Properties predicted by machine learning.

the KNbTe₂(102̄) surface (P2₁/m) was studied in ML-r²SCAN+rVV10, where its surface energy per unit area equals 0.38 J m-2. Within ML-r²SCAN, the CoRuRh₂(011̄2) surface (R3̄m) is found to have a surface energy per unit area of 2.36 J m-2. Within ML-r²SCAN, the (103) surface of Ta5Re3 (P4/mmm) is found to have a surface energy per unit area of 3.44 J m-2. the Ti₇GeO₁₆(011) surface (P1) was studied in ML-r²SCAN, where its surface energy per unit area equals 1.04 J m-2. Within ML-r²SCAN+rVV10, the Dy₂Ti₃Si₄(101) surface (P4₁2₁2) is found to have a surface energy per unit area of 1.98 J m-2. Within ML-r²SCAN, the CaLaCuSe₂S(010) surface (Cmcm) is found to have a surface energy per unit area of 0.53 J m-2. the Ba₄Sn₃O₁₀(103) surface (I4/mmm) was studied in ML-r²SCAN, where its surface energy per unit area equals 1.30 J m-2. The (211) surface of YTi4Ga2Cu (Imm2) was studied in ML-r²SCAN, where its surface energy per unit area equals 1.68 J m-2. The (211) surface of Pt7Ge2Bi (I4/mmm) was studied in ML-r²SCAN, where its surface energy per unit area equals 1.11 J m-2. Within ML-PBEsol, the (131) surface of Zr6AgAl2 (Fmmm) is found to have a surface energy per unit area of 1.79 J m-2. Within ML-r²SCAN+rVV10, the Rb₂AuWTe₄(001) surface (Fddd) is found to have a surface energy per unit area of 0.18 J m-2. The (100) surface of AgInGeTe4 (I-4) was studied in ML-r²SCAN+rVV10, where its surface energy per unit area equals 0.47 J m-2. the BaCrO₄(110) surface (I4₁/a) was studied in ML-r²SCAN+U+rVV10, where its surface energy per unit area equals 0.61 J m-2. the PbBr₂Cl₂(001) surface (I4/mmm) was studied in ML-r²SCAN+rVV10, where its surface energy per unit area equals 0.11 J m-2. the Cd₂SnO₄(211) surface (Pbca) was studied in ML-r²SCAN+rVV10, where its surface energy per unit area equals 1.39 J m-2. the Zr₂CSe₂(0001) surface (P3̄m1) was studied in ML-r²SCAN+rVV10, where its surface energy per unit area equals 0.15 J m-2. Within ML-r²SCAN, the NiTi₆Re₇(404̄1) surface (R3̄) is found to have a surface energy per unit area of 3.12 J m-2. Within ML-r²SCAN, the PdAg₈Al₄(105) surface (I4/mmm) is found to have a surface energy per unit area of 1.08 J m-2. the Ca₂AuP(111) surface (Fm3̄m) was studied in ML-r²SCAN, where its surface energy per unit area equals 0.69 J m-2. Within ML-r²SCAN+rVV10, the MgNiAs₂S₆(010) surface (P2₁) is found to have a surface energy per unit area of 0.41 J m-2. Within ML-r²SCAN, the Pd₂Zn₃Al₂(100) surface (C2/m) is found to have a surface energy per unit area of 1.19 J m-2. Within ML-r²SCAN, the Cu₃Au₄Al(001) surface (I4/mmm) is found to have a surface energy per unit area of 1.23 J m-2. the Ra₂GeTeO₆(21̄1̄1) surface (P6̄2m) was studied in ML-r²SCAN, where its surface energy per unit area equals 0.47 J m-2. Within ML-r²SCAN, the Mn₃Ni(111) surface (Pmm2) is found to have a surface energy per unit area of 1.81 J m-2.